Compound; Space group; Method; Remark; Result
Sc3Ni7Ge4; Amm2; ML-r2SCAN+rVV10; -; bulk modulus 157 GPa
NdPtGe; Pnma, #62; ML-r²SCAN; 4f levels left out; predicted band gap 0.00 eV
RaWF6; C2/m, #12; ML-HSE06; -; electronic permittivity 2.36
Ti3Si on amorphous HfO2 with 4.5 O/nm² between them; -; ML-r²SCAN; a learned potential made the glass; unrelaxed work of separation 3.77 J/m²
BL Ag2WS4; -; ML-r2SCAN+rVV10; this method failed a lab check; work of separation 0.232 J/m²
AuV2O5; Pnma, #62; ML-HSE06; -; predicted band gap 1.64 eV
BeAl2O4(100) with a Mg(0001) overlayer; -; ML-r2SCAN+rVV10 with HSE06 band edges; -; electron barrier 3.92 eV
Sr4GaSnAs5; Pnnm, #58; ML-HSE06; -; predicted band gap 0.89 eV
BaNi2Ge2; Cmcm, #63; ML-r²SCAN; -; phonon-limited resistivity at 300 K 32.6 μΩ cm
a-HfO2–Ru3Mn interface; -; ML-r²SCAN; a learned potential made the glass; unrelaxed work of separation 2.11 J/m²
a-SiO2–crystalline Pb3YC4 interface; -; ML-r²SCAN; "a learned potential made the glass; this method failed a lab check"; effective work function 3.71 eV
HfIr3(111)/RuGe2(110) (Fm-3m) interface; -; ML-r2SCAN+rVV10; this method failed a lab check; work of separation 4.02 J/m²
WSSe monolayer (Se side down)/PdTe2; -; ML-r2SCAN+rVV10 with HSE06 band edges; this method failed a lab check; electron barrier 1.37 eV
non-crystalline aluminum hafnium oxynitride (Al0.53Hf0.47O1.44N0.196); -; ML-r2SCAN with HSE06's shift; "a learned potential made the glass; this method failed a lab check"; predicted Tauc gap 4.66 eV
ScAsSe; P312; ML-r2SCAN+rVV10; -; predicted band gap 0.00 eV
CsAuAlIn3; R3m; ML-r2SCAN+rVV10; -; bulk modulus 36.2 GPa
non-crystalline Te0.84Ga0.09Ge0.05Sb0.02; -; ML-r2SCAN+D3; a learned potential made the glass; formation energy 0.02 eV/atom
a-HfO2–Ru3Ta interface, with 7 O/nm² at the interface; -; ML-r²SCAN; a learned potential made the glass; unrelaxed work of separation 2.70 J/m²
BiTaO4; Cc, #9; ML-r2SCANh; -; static permittivity 60.5
Ge(001)/Rh2Sb interface; -; ML-r²SCAN; -; interface energy 0.15 J/m²
non-crystalline Si0.73Sc0.16Ti0.08Ta0.03O1.94; -; an ML model of a learned potential; -; density 2.56 g/cm³
FrLiCr2Br8; P-1; ML-r2SCAN+U+rVV10; -; hole mass 4.0 m_e
Al3AsS6(01-1) surface; P-1, #2; ML-r2SCAN+rVV10; -; surface energy 0.22 J/m2
non-crystalline Si0.47Y0.47Ti0.06O1.77; -; ML-r²SCAN; a learned potential made the glass; formation energy -3.36 eV/atom